Machine-learning estimates, not calculations

α-Pa (110) deposited on δ-NbN (100) by ML-r2SCAN+rVV10 → ideal work of separation (W_sep) 3.08 J/m²
Pm-3m YMg(110) on R-3m RbTbSe2(10-14) by ML-r2SCAN+rVV10 (remark: this method failed a lab check: work of separation) → ideal work of separation (W_sep) 0.93 J/m²
Ca(001) on RhSi(001) (FeSi structure) by ML-r2SCAN+rVV10 (remark: this method has passed no lab check, and failed one on pairs that react) → separation work 2.44 J/m²
fcc gold (100) deposited on orthorhombic YGe3 (001) by ML-r2SCAN+rVV10 → ideal work of separation (W_sep) 2.21 J/m²
P6/mmm ScB2(10-11) on P63/mmc Tb(10-11) by ML-r2SCAN+rVV10 → ideal work of separation (W_sep) 2.61 J/m²
Fm-3m HoTe(100) on P63/mmc V2GaC(10-10) by ML-r2SCAN+rVV10 → ideal work of separation (W_sep) 1.26 J/m²
hexagonal cadmium (0001) deposited on hexagonal technetium (0001) by ML-r2SCAN+rVV10 → ideal work of separation (W_sep) 2.4 J/m²
tetragonal Ti5Te4 (100) deposited on tetragonal Ti4O5 (101) by ML-r2SCAN+rVV10 → ideal work of separation (W_sep) 1.37 J/m²
hexagonal gallium(II) sulfide (0001) deposited on hexagonal gallium nitride (0001)A by ML-r2SCAN+rVV10 → ideal work of separation (W_sep) 0.76 J/m²
rhombohedral nickel carbide (11-23) deposited on fcc aluminum (100) by ML-r2SCAN+rVV10 → ideal work of separation (W_sep) 3.85 J/m²
fcc palladium (111) deposited on hexagonal niobium gallium carbide (0001) by ML-r2SCAN+rVV10 → ideal work of separation (W_sep) 5.45 J/m²
rhombohedral germanium telluride (11-20) deposited on skutterudite iridium triarsenide (110) by ML-r2SCAN+rVV10 → ideal work of separation (W_sep) 1.3 J/m²
tetragonal strontium orthotitanate (001) deposited on orthorhombic silicon diselenide (010) by ML-r2SCAN+rVV10 → ideal work of separation (W_sep) 0.26 J/m²
cubic iron (110) deposited on hexagonal Ba4Ta2O9 (0001) by ML-r2SCAN+rVV10 (remark: this method failed a lab check: work of separation) → ideal work of separation (W_sep) 0.47 J/m²
Al3Sc (111) in contact with molybdite-structured molybdenum trioxide (100) by ML-r2SCAN+rVV10 (remark: this method failed a lab check: a work of adhesion's change between two substrates) → separation work 2.67 J/m²
P63/mmc Ti2GaC(0001) on I-42m Cu2ZnSiTe4(103) by ML-r2SCAN+rVV10 (remark: this method failed a lab check: work of separation) → ideal work of separation (W_sep) 2.86 J/m²
orthorhombic lithium triborate (100) deposited on tetragonal barium tungstate (101) by ML-r2SCAN+rVV10 → ideal work of separation (W_sep) 0.88 J/m²
fcc rhodium (110) deposited on rhombohedral CaSnF6 (11-20) by ML-r2SCAN+rVV10 (remark: this method failed a lab check: work of separation) → ideal work of separation (W_sep) 0.7 J/m²
I41/amd LuVO4(100) on P61 In2Se3(10-10) by ML-r2SCAN+rVV10 → ideal work of separation (W_sep) 0.43 J/m²
lithium (110) in contact with CuAl2-structured ditantalum boride (101) by ML-r2SCAN+rVV10 (remark: this method has passed no lab check, and failed one on pairs that react) → separation work 2.31 J/m²
fcc gold (100) deposited on CaCu5-type YCo5 (10-10) by ML-r2SCAN+rVV10 → ideal work of separation (W_sep) 3.09 J/m²
zircon-type calcium chromate (110) deposited on tetragonal hafnium oxide (101) by ML-r2SCAN+rVV10 → ideal work of separation (W_sep) 1.02 J/m²
orthorhombic cobalt digermanide (201) deposited on orthorhombic lanthanum gallate (100) by ML-r2SCAN+rVV10 (remark: this method failed a lab check: work of separation) → ideal work of separation (W_sep) 0.93 J/m²
Ce(001) on N-ended Ti3AlN(111) (antiperovskite structure) by ML-r2SCAN+rVV10 (remark: this method has passed no lab check, and failed one on pairs that react) → separation work 2.99 J/m²
Pca21 HfO2(100) on R-3c TeO3(01-12) by ML-r2SCAN+rVV10 → ideal work of separation (W_sep) 2.75 J/m²
lead (111) in contact with Ta-ended tantalum nitride (0001) (tungsten carbide type) by ML-r2SCAN+rVV10 (remark: this method has passed no lab check, and failed one on pairs that react) → separation work 2.97 J/m²
tetragonal CdZnTe2 (001) [zincblende (100)] deposited on cubic barium sulfide (100) by ML-r2SCAN+rVV10 → ideal work of separation (W_sep) 0.68 J/m²
rock-salt nickel oxide (100) deposited on rhombohedral Ba2BiSbO6 (11-20) by ML-r2SCAN+rVV10 → ideal work of separation (W_sep) 0.96 J/m²
cubic scandium monoselenide (100) deposited on hexagonal molybdenum monocarbide (11-20) by ML-r2SCAN+rVV10 → ideal work of separation (W_sep) 2.24 J/m²
orthorhombic Nb5B6 (010) deposited on cubic LuPd (110) by ML-r2SCAN+rVV10 → ideal work of separation (W_sep) 3.43 J/m²
γ′-Cu3Al (001) deposited on tetragonal Ba2OTe (001) by ML-r2SCAN+rVV10 (remark: this method failed a lab check: work of separation) → ideal work of separation (W_sep) 0.75 J/m²
Cu(001) on Al2O3(01−12) (corundum structure) by ML-r2SCAN+rVV10 (remark: this method failed a lab check: a work of adhesion's change between two substrates) → separation work 1.14 J/m²